La1 Rh1 Sc1 [P4/nmm, tetragonal]
functional: ML-r²SCAN
predicted band gap: 0.00 eV

Ga2 Sc1 Zn1 [P4/mmm, tetragonal]
functional: ML-r²SCAN
predicted band gap: 0.00 eV

Zn4Ge4IrRu4Rh3 [F-43m]
functional: ML-r²SCAN
predicted band gap: 0.00 eV

Sc2 Sn1 Zr1 [Fm-3m, cubic]
functional: ML-r²SCAN
predicted band gap: 0.00 eV